# Properties predicted by machine learning for known or invented materials (not first-principles results)

Crystal & Space group & Case & Functional & Result \\
\hline
Pr2SiO5 & P2_1/c, no. 14 & 300 K & ML-r²SCAN & frequency below which phonons contribute 50% of κL 51.4 cm⁻¹ \\
ZnVP2O7 & P2_1/c, no. 14 & - & ML-r²SCAN+rVV10 & Pugh's ratio B/G 1.99 \\
Mg4Sc3Pd8 & C2/m, no. 12 & - & ML-r²SCAN & reflectance at 550 nm 50.0 % \\
Dy2CuAl8O16 & P2_1/c, no. 14 & 300 K & ML-r²SCAN & LTC along the c-axis 4.8 W/(m·K) \\
SSnPtSi & P4/nmm, no. 129 & - & ML-r²SCAN & ε″ (interband, 0.5 eV) 17.5 \\
Sr3LaMnVO8 & Amm2, no. 38 & - & ML-r²SCAN+U & elastic tensor component C13 87 GPa \\
Ca5Ho3Mn6Au3 & C222_1, no. 20 & - & ML-r²SCAN & ε″ (interband, 0.75 eV) 43.3 \\
Fr2CsNa3Mn3Se6 & I-4m2 & - & ML-r²SCAN & Curie-Weiss temperature θCW -648 K \\